Machine-learning estimates, not calculations

P2_1/c Pd7Se2(001) with an I4/mcm Mo2B(001) overlayer by surrogate r2SCAN+rVV10 -> W_sep 4.17 J m⁻²